Surrogate-model predictions for materials that may not exist:

| Formula | Symmetry | Theory | Result |
|---|---|---|---|
| LaPdZnAl₂ | P4/nmm | ML-r²SCAN | Drude plasma energy ħΩ_p 4.55 eV |
| Ca4MgAg | P21/m | ML-r²SCAN | Drude plasma energy ħΩ_p 3.09 eV |
| BaSr₂In₆Au₈ | I4mm | ML-r²SCAN | Drude plasma energy ħΩ_p 4.41 eV |
| Ba2NiRuTe6 | P21 | ML-r²SCAN | Drude plasma energy ħΩ_p 1.37 eV |
| V8MoRu2 | C2/m | ML-r²SCAN | Drude plasma energy ħΩ_p 4.81 eV |
| Ag₅Bi₄Sb₅ | Pmm2 | ML-r²SCAN | Drude plasma energy ħΩ_p 4.50 eV |
| AgRhIrO₆ | P6₃mc | ML-r²SCAN | Drude plasma energy ħΩ_p 1.43 eV |
| Sc₂TaAl₃Rh | Imma | ML-r²SCAN | Drude plasma energy ħΩ_p 2.87 eV |
| Pa₃Ti₃Al₆Fe₅Co | I4/mmm | ML-r²SCAN | Drude plasma energy ħΩ_p 2.16 eV |
| YRuPd₂B | C2/m | ML-r²SCAN | Drude plasma energy ħΩ_p 3.05 eV |
| FePt₁₂Cu₃ | P4/mmm | ML-r²SCAN | Drude plasma energy ħΩ_p 5.03 eV |
| CuV₄S₈ | F4̄3m | ML-r²SCAN | Drude plasma energy ħΩ_p 1.42 eV |
| CoRuP | Pnma | ML-r²SCAN | Drude plasma energy ħΩ_p 2.42 eV |
| Ca₂Rh₃P₃ | Pmmn | ML-r²SCAN | Drude plasma energy ħΩ_p 2.87 eV |
| La₄NiPt | P2₁/m | ML-r²SCAN | Drude plasma energy ħΩ_p 2.39 eV |
| Nb₂V₂Co₁₅Pt₃S₂₈ | P3m1 | ML-r²SCAN | Drude plasma energy ħΩ_p 1.07 eV |
| BaLaSc₃₅Zn₂₈Ag₁₀ | I4̄m2 | ML-r²SCAN | Drude plasma energy ħΩ_p 2.03 eV |
| Ca₂Cu₂SnGe | R3̄ | ML-r²SCAN | Drude plasma energy ħΩ_p 3.05 eV |
| NbMo₂Ge₆ | C222 | ML-r²SCAN, from the Fermi surface | mean free-carrier plasma frequency ω_pl 2.54 eV |
| Ti₄PtGaC₂ | P6̄m2 | ML-r²SCAN | Drude plasma energy ħΩ_p 3.53 eV |
| Mo₅In₃ | I4/mcm | ML-r²SCAN, from the Fermi surface | mean free-carrier plasma frequency ω_pl 2.95 eV |
| Si₂Bi₄B₃ | Pc | ML-r²SCAN | Drude plasma energy ħΩ_p 4.06 eV |
| Fe2Ni5Rh | Pbam | ML-r²SCAN | Drude plasma energy ħΩ_p 5.29 eV |
| Ti₂VCo | Fm3̄m | ML-r²SCAN | Drude plasma energy ħΩ_p 3.34 eV |
| Y6ZnIn | P4/mmm | ML-r²SCAN | Drude plasma energy ħΩ_p 2.35 eV |
| CsPdUSe₃ | Cm | ML-r²SCAN+rVV10 | Drude plasma energy ħΩ_p 1.05 eV |
| Zr3In3Cu9Ag2 | Cmc21 | ML-r²SCAN | Drude plasma energy ħΩ_p 2.74 eV |
| Sr2W5Zr3O11N | Amm2 | ML-r²SCAN, from the Fermi surface | mean free-carrier plasma frequency ω_pl 2.26 eV |
| CaRuRhAs₂ | I4̄m2 | ML-r²SCAN | Drude plasma energy ħΩ_p 3.66 eV |
| SnMo₂O₇ | C2/c | ML-r²SCAN+rVV10 | Drude plasma energy ħΩ_p 1.62 eV |
| Ni₁₅RhGe₄ | P4/mmm | ML-r²SCAN | Drude plasma energy ħΩ_p 2.34 eV |
| SrRuO3 | Pm-3m | ML-r²SCAN | Drude plasma energy ħΩ_p 3.78 eV |